A fitted model's guesses (not calculations).

1. BaSe(100)/CaNb2O4(100) heterointerface: ML-r²SCAN+rVV10 with HSE06 band edges hole barrier from the film into the substrate -1.97 eV
2. Zn3Al4Mg3Te6Se6 in Pnma, (001) face: ML-r²SCAN+rVV10 E_vac − E_VBM 5.79 eV
3. ZrTi3Cu4O10 in Immm, at 300 K: ML-r2SCAN lattice contribution to thermal conductivity in the isotopically pure limit 2.58 W/(m·K)
4. Sr11P10 in I4/mmm: ML-r²SCAN+rVV10, quasi-harmonic to first order r2SCAN-calculated average linear thermal expansivity at T = 300 K 13.8 ppm/K